Keep in mind that the ML-estimated high-frequency dielectric constant of LaVS4 is 7.8.